Formula	Method	Remark	Predicted Eg (Tauc) [eV]
a-La0.51Si0.49O1.745	ML-r2SCAN with HSE06's shift	a learned potential made the glass; this method failed a lab check	6.22
amorphous silicon aluminum oxynitride (Al/(Si+Al) = 0.5, N/(N+O) = 0.33)	ML-r2SCAN with HSE06's shift	a learned potential made the glass; this method failed a lab check	5.34
amorphous Si46Al33B12La9 oxide	ML-r2SCAN with HSE06's shift	a learned potential made the glass; this method failed a lab check	6.69
a-Si0.37B0.32P0.31O1.995	ML-r2SCAN with HSE06's shift	a learned potential made the glass; this method failed a lab check	7.73
a-Al0.74Y0.18B0.08O1.5	ML-r2SCAN with HSE06's shift	a learned potential made the glass; this method failed a lab check	5.93
amorphous Y47Ta41Nb12 oxide	ML-r2SCAN with HSE06's shift	a learned potential made the glass; this method failed a lab check	4.69
amorphous Hf71Zr17La12 oxide	ML-r2SCAN with HSE06's shift	a learned potential made the glass; this method failed a lab check	5.37
amorphous In48B39Ga7Fe6 oxide	ML-r2SCAN with HSE06's shift	a learned potential made the glass; this method failed a lab check	3.37
a-Zr0.78Mg0.11Al0.11O1.83	ML-r2SCAN with HSE06's shift	a learned potential made the glass; this method failed a lab check	5.21
a-Ge0.49Te0.38Se0.13	ML-r2SCAN with HSE06's shift	a learned potential made the glass; this method failed a lab check	0.42
amorphous In10Se68Si22	ML-r2SCAN with HSE06's shift	a learned potential made the glass; this method failed a lab check	1.89
amorphous Al70Si26Fe4 oxide	ML-r2SCAN with HSE06's shift	a learned potential made the glass; this method failed a lab check	4.97
amorphous In52Mg27W21 oxide	ML-r2SCAN with HSE06's shift	a learned potential made the glass; this method failed a lab check	3.65
amorphous Mo52Y48 oxynitride with 64% N	ML-r2SCAN with HSE06's shift	a learned potential made the glass; this method failed a lab check	2.97
amorphous Mo58Al42 oxide	ML-r2SCAN with HSE06's shift	a learned potential made the glass; this method failed a lab check	4.12
a-Sn0.39Mg0.33In0.22W0.06O1.62	ML-r2SCAN with HSE06's shift	a learned potential made the glass; this method failed a lab check	3.11
amorphous Ti54Nb27W19 oxide	ML-r2SCAN with HSE06's shift	a learned potential made the glass; this method failed a lab check	4.01
amorphous tantalum yttrium aluminum zirconium oxynitride (Ta/(Ta+Y+Al+Zr) = 0.37, Al/(Ta+Y+Al+Zr) = 0.17, Zr/(Ta+Y+Al+Zr) = 0.08, N/(N+O) = 0.22)	ML-r2SCAN with HSE06's shift	a learned potential made the glass; this method failed a lab check	3.88
a-Al0.46Ta0.29Sr0.25O1.665	ML-r2SCAN with HSE06's shift	a learned potential made the glass; this method failed a lab check	5.28
a-Al0.42Ge0.34Si0.12Y0.12O1.73	ML-r2SCAN with HSE06's shift	a learned potential made the glass; this method failed a lab check	5.03
amorphous Ti oxynitride with 46% N	ML-r2SCAN with HSE06's shift	a learned potential made the glass; this method failed a lab check	2.90
a-Bi0.64Ta0.2Ti0.16O1.78	ML-r2SCAN with HSE06's shift	a learned potential made the glass; this method failed a lab check	3.62
amorphous hafnium yttrium silicon oxynitride (Y/(Hf+Y+Si) = 0.18, Si/(Hf+Y+Si) = 0.02, N/(N+O) = 0.1)	ML-r2SCAN with HSE06's shift	a learned potential made the glass; this method failed a lab check	4.35
amorphous Si54Al46 oxynitride with 47% N	ML-r2SCAN with HSE06's shift	a learned potential made the glass; this method failed a lab check	5.10